Machine-learning estimates for known or invented materials (not calculations):

Formula & Symmetry & Method & Vacuum work function [eV] \\
\hline
(10-11) GeNi₂Sr₂ surface & R-3m & ML-r²SCAN+rVV10 & 3.05 \\
(100) LuSc₃Se₁₅TeY₁₂ surface & Cmm2 & ML-r²SCAN+rVV10 & 2.69 \\
(013) Bi₅CsIn₂Ti₉ surface & Amm2 & ML-r²SCAN+rVV10 & 3.64 \\
(101) CsSSc₃ surface & Pnma & ML-r²SCAN+rVV10 & 2.43 \\